Surrogate-model predictions (not simulated directly)

ML-r²SCAN+rVV10, quasi-harmonic to first order gives monoclinic Bi2O(TiO3)(TiO4) (C2/c) a r²SCAN orientation-averaged coefficient of linear thermal expansion at 300 K of 8.9 10⁻⁶/K. ML-r2SCAN meta-GGA gives triclinic KLaSi (P-1) an average linear thermal expansivity at T = 300 K of 18.7 10⁻⁶/K.